Estimated by a model fitted to DFT

## PtCoO$_2$(0001) (R$\bar{3}$m) on top of gallium antimonide (110) (F$\bar{4}$3m)
ML-predicted r2SCAN+rVV10 results
remark: this method failed a lab check: work of separation
work of separation W$_{sep}$: 3.74 J m⁻²

## Fm-3m Co2MnSi(110) on Ibam Ba2ZnAs2(010)
ML-predicted r2SCAN+rVV10 results
remark: this method failed a lab check: work of separation
work of separation W$_{sep}$: 1.19 J m⁻²